compound & symmetry & case & functional & remark & result \\
\hline
monoclinic Sc2MnSe2S2 & Cm, No. 8 & (312) surface & ML-RPBE & - & energy of hydrogen adsorption with the revised Perdew–Burke–Ernzerhof (RPBE) functional 0.82 eV \\
monoclinic SnCdCu2Se3S & Cm, No. 8 & In_Cd center, growth conditions most conducive to defect formation & ML-r2SCAN with HSE06 band edges & further charges may be stable & formation energy ΔE_f with the Fermi level at the center of the bandgap 0.07 eV \\
rhombohedral zinc carbonate & R-3c, No. 167 & Cu_Zn center & ML-r2SCAN with HSE06 band edges & further charges may be stable & (0/+1) charge transition level above the VBM 1.03 eV \\
rhombohedral Hg7MoAs6P7 & R3, No. 146 & - & ML-r2SCAN+rVV10 & - & bulk modulus B_0 27.4 GPa \\
amorphous gallium-germanium-selenium-sulfur (22 at.% Ga, 4 at.% Ge, 42 at.% Se and 32 at.% S) & - & - & ML-r2SCAN+rVV10 & a learned potential made the glass & material density 3.80 g/cm³ \\
cubic CaO(100)/hexagonal ZnO(10-10) heterostructure & - & - & ML-r2SCAN+rVV10 with HSE06 band edges & - & valence band discontinuity ΔE_v (positive if higher in CaO) 0.04 eV \\
triclinic palladium sulfide (Pd13S2) & P-1, No. 2 & (001) surface & ML-r²SCAN & - & work function Φ 5.00 eV \\
single-layer PtS2 supported on Ru(11-20) & - & - & ML-r2SCAN+rVV10 & - & rigid work of separation 4.72 J/m2 \\